Neural-network predictions for possibly hypothetical materials (not calculations):

Compound; Symmetry; Case; Theory; Ionization potential [eV]
Na2HgCdBr6; Pnnm; (110) surface; ML-DFT (r2SCAN); 6.9
AgK2SbSe4(100); I-4; -; ML-DFT (r2SCAN); 5.5